Machine-learning estimates, not calculations

formula & space group & system & functional & fixed-charge binding energy for Co_i(+2) + F_i(-1) → Co_i–F_i(+1) [eV] \\
\hline
wurtzite GaN & P63mc & 1NN complex of one F atom in an interstitial position with the Co_i defect & surrogate HSE06 & 1.42 \\